Pb3TiS5 in P21
functional: ML-DFT-HSE06
reflectance in the transparent region below the gap: 0.22

hexagonal LaTa7O19 (lanthanum heptatantalate) in P-6c2
functional: ML-DFT-HSE06
reflectance in the transparent region below the gap: 0.14

monoclinic Sc2Ca2SiO7 in P21
functional: ML-DFT-HSE06
reflectance in the transparent region below the gap: 0.08

cubic Rb2AgBiCl6 (rubidium silver bismuth chloride) in Fm-3m
functional: ML-r2SCAN and r2SCAN+rVV10
reflectance in the transparent region below the gap: 0.10

hexagonal GaLuCO in P63mc
functional: ML-DFT-r2SCAN
reflectance in the transparent region below the gap: 0.21

tetragonal Li2GeB36C3N34 in P4212
functional: ML-DFT-HSE06
reflectance in the transparent region below the gap: 0.11

hexagonal GdGaO3 (gadolinium orthogallate) in P63cm
functional: ML-DFT-HSE06
reflectance in the transparent region below the gap: 0.10

monoclinic TiTaO4 in P2/c
functional: ML-r2SCAN+U and HSE06
reflectance in the transparent region below the gap: 0.15

CsAl(SO4)2 in P-3m1
functional: ML-DFT-HSE06
reflectance in the transparent region below the gap: 0.041

orthorhombic ordered Ba0.2Ca0.8Te in Immm
functional: ML-DFT-HSE06
reflectance in the transparent region below the gap: 0.17

Li2MgBr4 in Cmmm
functional: ML-DFT-r2SCAN
reflectance in the transparent region below the gap: 0.08

monoclinic NiCu2F6 in C2/m
functional: ML-DFT-HSE06
reflectance in the transparent region below the gap: 0.050

CaAg2Te2 in P-3m1
functional: ML-DFT-r2SCAN
reflectance in the transparent region below the gap: 0.23

CaBAsO5 in C2/m
functional: ML-DFT-r2SCAN
reflectance in the transparent region below the gap: 0.08

triclinic Mo4CaO12 in P1
functional: ML-r2SCAN+U and HSE06
reflectance in the transparent region below the gap: 0.20

orthorhombic Tl3PO4 (thallium(I) phosphate) in Imm2
functional: ML-DFT-HSE06
reflectance in the transparent region below the gap: 0.12

cubic AuCaSrSb in F-43m
functional: ML-r2SCAN and r2SCAN+rVV10
reflectance in the transparent region below the gap: 0.46

triclinic Ga5PdHo3O14 in P-1
functional: ML-DFT-HSE06
reflectance in the transparent region below the gap: 0.11

Na2Be9P11N25 in Pmma
functional: ML-DFT-r2SCAN
reflectance in the transparent region below the gap: 0.11

rhombohedral MoLa6O12 in R-3
functional: ML-DFT-r2SCAN
reflectance in the transparent region below the gap: 0.13

monoclinic ordered Sr1.5Ca1.5TiNiO6 in C2/c
functional: ML-r2SCAN+U and HSE06
reflectance in the transparent region below the gap: 0.11

monoclinic Rb2Te5 in C2/m
functional: ML-r2SCAN and r2SCAN+rVV10
reflectance in the transparent region below the gap: 0.28

triclinic PdMg2La4KSe4F13 in P-1
functional: ML-DFT-HSE06
reflectance in the transparent region below the gap: 0.12

monoclinic UNaICl4 in C2/m
functional: ML-r2SCAN+U+rVV10 and HSE06
reflectance in the transparent region below the gap: 0.07

rhombohedral Sr6HoScSb6O18 in R-3
functional: ML-DFT-r2SCAN
reflectance in the transparent region below the gap: 0.12

orthorhombic Ba2PO3N in Pnma
functional: ML-DFT-HSE06
reflectance in the transparent region below the gap: 0.09

monoclinic Co2V2O7 (cobalt pyrovanadate) in C2/m
functional: ML-DFT-HSE06
reflectance in the transparent region below the gap: 0.14

Ba2NdInO5 in P21
functional: ML-DFT-HSE06
reflectance in the transparent region below the gap: 0.10

monoclinic CoBaF5 in C2/c
functional: ML-DFT-HSE06
reflectance in the transparent region below the gap: 0.042

orthorhombic W2CoTlO8 in Pnma
functional: ML-r2SCAN+U and HSE06
reflectance in the transparent region below the gap: 0.12

tetragonal ZnPr2BaS5 in I4/mcm
functional: ML-DFT-HSE06
reflectance in the transparent region below the gap: 0.18

PdFeO3 in R3
functional: ML-DFT-HSE06
reflectance in the transparent region below the gap: 0.32